ML-r²SCAN predicts that the (001) surface plane of magnesium chloride fluoride in P4/nmm (from the bulk band edges) has a valence band maximum below the vacuum level of 8.53 eV.